Approximate values from a learned model for known or invented materials:

Task: estimate the ML-r²SCAN+rVV10 with HSE06 band edges result for a tungsten carbide (101̄0) contact to dysprosium oxytelluride (103) (remark: this method failed a lab check; 4f levels left out).
Answer: electron barrier 0.9 eV

Task: estimate the ML-r²SCAN+rVV10 result for the CdMnSe₄ bilayer (remark: this method failed a lab check).
Answer: work of separation 0.40 J/m²

Q: What does ML-HSE06 give for Cs₂PdCl₂F₄ (space group P2₁/c)?
A: The electronic permittivity is 2.7.

Task: estimate the ML-r²SCAN+rVV10 result for Ca4As3 (space group Pbam).
Answer: mean electron mass 0.7 m_e

Q: What does ML-r²SCAN+rVV10 give for a-GaGeTe (atomic ratio Ga:Ge:Te = 22:15:63) (remark: a learned potential made the glass)?
A: The density is 5.4 g/cm³.

Task: estimate the ML-HSE06 result for Cu-site Mg (Mg_Cu) in CuAl₃As₂Se₂ (space group P4̄m2) (remark: further charges may be stable).
Answer: transition level above valence band (+1/0) 1.9 eV

Task: estimate the ML-r2SCAN result for niobium monoboride deposited on aluminum nitride (0001).
Answer: interface energy 3.1 J/m²

Q: What does ML-SCAN give for ScCoO₃ (space group P2/m)?
A: The energy of formation is -2.5 eV/atom.

Q: What does ML-HSE06 + SOC give for the junction between Ga₀.₅₆₂₅Al₀.₄₃₇₅N and In₀.₀₆₂₅Al₀.₃₇₅Ga₀.₅₆₂₅N, strained to GaN (0001) (remark: this method failed a lab check)?
A: The hole barrier from the first layer into the second is -0.1 eV.

Q: What does ML-r²SCAN+rVV10 give for a-BiGeSbSe (atomic ratio Bi:Ge:Sb:Se = 8:7:10:75) (remark: a learned potential made the glass)?
A: The Young's modulus is 16 GPa.

Q: What does ML-r²SCAN0 give for SrTm2O4 (space group Cmcm) (remark: without LO-TO splitting)?
A: The top optical phonon is 634 cm-1.

Q: What does ML-r²SCAN+rVV10 give for Y₅SnS₄ (space group P2₁/m)?
A: The bulk modulus is 84 GPa.

Task: estimate the ML-r²SCANh result for ordered Hg₀.₂₅Zn₀.₇₅Se (space group Ibam).
Answer: static permittivity 12

Q: What does ML-r²SCAN+rVV10 give for calcium titanate (100) covered by CuPd (110) (remark: this method failed a lab check)?
A: The work of separation is 1.1 J/m².

Q: What does ML-HSE06 give for ordered Rb₀.₅Li₀.₅Al₄VO₉ (space group P3̄m1)?
A: The electronic permittivity is 2.8.

Task: estimate the ML-r²SCAN+U result for Mg₂AgF₇(100) surface (space group C2).
Answer: ionization energy 9.0 eV

Task: estimate the ML-r²SCAN and PBEsol+U result for SrYCuSe₃ (space group Pnma).
Answer: static permittivity 15

Task: estimate the ML-r²SCAN with HSE06's shift result for a-In–Sn–W–Mg–O (27.6 at.% In, 4.1 at.% Sn, 3.7 at.% W, 1.9 at.% Mg and 62.7 at.% O) (remark: a learned potential made the glass; this method failed a lab check).
Answer: estimated Tauc gap 2.8 eV

Q: What does ML-r2SCAN give for LaSc4Al5 (space group P4/mmm)?
A: The plasma frequency is 3.1 eV.

Task: estimate the ML-r²SCAN+D4 result for diantimony tritelluride(001) surface (space group C2/m).
Answer: surface energy 0.2 J/m2

Task: estimate the ML-r2SCAN result for Ca2Al2Te2Pd4Au (space group P63/mmc).
Answer: shear modulus 24 GPa

Task: estimate the ML-r²SCAN+rVV10 result for Tl₅Br₆(021) surface (space group C2/m).
Answer: work function 5.5 eV

Q: What does ML-r2SCAN give for Sr₂AgO₂F (space group R3̄m) (remark: without LO-TO splitting)?
A: The top optical phonon is 554 cm-1.

Q: What does ML-r2SCAN give for MgIrAl (space group I4mm)?
A: The estimated band gap is 0.0 eV.